Estimated by a model fitted to DFT

Calculations on mobile interstitial Cr in the +3 charge state in BAs (F-43m) (zinc-blende) with ML-predicted HSE06 yield a migration barrier of 2.53 eV.
With ML-r2SCAN, we obtain for migration of interstitial W in Cu2O (Pn-3m) (cuprite, charge +1) a hopping barrier for long-range diffusion of 0.89 eV.